Surrogate-model predictions

P4/mcc TaTe4(100) on a P4/mmm TiAl(101) substrate by estimated r2SCAN+rVV10 => work of separation 1.3 J/m²
Pt(111) bonded to Si-terminated W5Si3-structured Mo5Si3(110) by estimated r2SCAN+rVV10 (remark: this method has passed no lab check, and failed one on pairs that react) => work of separation 4.3 J/m²
Im-3m Li(110) on a P4/nmm LaCuOS(101) substrate by estimated r2SCAN+rVV10 (remark: this method failed a lab check: work of separation) => work of separation 1.3 J/m²
Pnma PdSi(101) on R-3m RbNdO2(10-14) by estimated r2SCAN+rVV10 (remark: this method failed a lab check: work of separation) => work of separation 0.9 J/m²
R-3m Sb(0001) on a F-43m GaSb(111)B substrate by estimated r2SCAN+rVV10 (remark: this method failed a lab check: work of separation) => work of separation 0.4 J/m²
P6422 TaSi2(10-10) on an I-42d AgInTe2(110) substrate by estimated r2SCAN+rVV10 (remark: this method failed a lab check: work of separation) => work of separation 1.7 J/m²
P213 PtAl(110) on a Pm-3m YB6(110) substrate by estimated r2SCAN+rVV10 => work of separation 3.1 J/m²
Pd(111) bonded to W5Si3-structured Mo5Si3(101) by estimated r2SCAN+rVV10 (remark: this method has passed no lab check, and failed one on pairs that react) => work of separation 4.5 J/m²